ML-r2SCAN+rVV10 gives ScYbSe₃ [P6₃/mmc] an unscreened plasma frequency of 0.97 eV.

ML-r2SCAN+rVV10 gives Ni₄AgZn₄Al [P4/mmm] an unscreened plasma frequency of 5.98 eV.

ML-r²SCAN gives La5BeSi9Au12 [Pca21] an unscreened plasma frequency of 3.02 eV.

ML-r²SCAN predicts that Sc₂GaC [P6₃/mmc] has an unscreened plasma frequency of 3.83 eV.

ML-r²SCAN predicts that Ti₃AlSi₂ [Immm] has an unscreened plasma frequency of 3.30 eV.

ML-r²SCAN gives FeRh4AgZn2 [P4/mmm] an unscreened plasma frequency of 4.90 eV.

ML-r²SCAN predicts that HoTi2Al2FeC5 [P3m1] has an unscreened plasma frequency of 2.26 eV.

ML-r²SCAN predicts that Hf2FeCo3Rh6Au3 [P4/mmm] has an unscreened plasma frequency of 3.84 eV.

ML-r²SCAN predicts that ZrAu₆Al [C2/m] has an unscreened plasma frequency of 4.15 eV.

ML-r²SCAN gives Rh₂CuSi [P4/mmm] an unscreened plasma frequency of 5.08 eV.

ML-r²SCAN gives ZrTaPd4 [Cmmm] an unscreened plasma frequency of 4.47 eV.

ML-r²SCAN predicts that Ca₁₀Al₂In₈Cu₂Pd [P4mm] has an unscreened plasma frequency of 4.12 eV.

ML-r²SCAN predicts that LaSe2AlGa [I-4m2] has an unscreened plasma frequency of 3.64 eV.

ML-r²SCAN predicts that La3AlGa4Co16 [Pn-3] has an unscreened plasma frequency of 2.43 eV.

ML-r²SCAN gives ZnAl₁₂ [P6₃/m] an unscreened plasma frequency of 9.29 eV.

ML-r²SCAN predicts that Y₁₅GaCo₆Au₂ [Pmmm] has an unscreened plasma frequency of 1.42 eV.

ML-r2SCAN+rVV10 predicts that Ba₂MgInSe₅ [Cmc2₁] has an unscreened plasma frequency of 1.50 eV.

ML-r²SCAN gives ErThGe₄ [P-42₁c] an unscreened plasma frequency of 3.70 eV.

ML-r²SCAN gives HfCr₂CP [Cmcm] an unscreened plasma frequency of 2.35 eV.

ML-r²SCAN gives Y8ScAl2Fe2Ge [Amm2] an unscreened plasma frequency of 1.48 eV.

ML-r²SCAN predicts that MnZn5 [P1] has an unscreened plasma frequency of 4.25 eV.

ML-r²SCAN predicts that CrAuSi4 [Immm] has an unscreened plasma frequency of 2.86 eV.

ML-r²SCAN predicts that CaW4Zn5 [P4/mmm] has an unscreened plasma frequency of 4.03 eV.

ML-r²SCAN gives La₂CoNi₃P₄ [P-4m2] an unscreened plasma frequency of 3.05 eV.

ML-r²SCAN gives K2AgSi [Cmcm] a r2SCAN plasma frequency of 2.32 eV.

ML-r²SCAN gives Sr7Mg7TaPd3Au35 [P4mm] an unscreened plasma frequency of 3.89 eV.

ML-r²SCAN predicts that ThNi₂Sn₂ [P4/nmm] has an unscreened plasma frequency of 4.03 eV.

ML-r²SCAN predicts that Cr₂FeC [Cmcm] has an unscreened plasma frequency of 2.50 eV.

ML-r²SCAN gives MgAl₄GaNi₄ [Immm] an unscreened plasma frequency of 5.02 eV.

ML-r²SCAN predicts that Pt5In3 [C2/m] has an unscreened plasma frequency of 4.14 eV.

ML-r²SCAN predicts that Fe₂Rh₃Pd [Pmn2₁] has an unscreened plasma frequency of 3.89 eV.

ML-r²SCAN gives Ca2CoAu3Mg4 [P-4m2] an unscreened plasma frequency of 3.58 eV.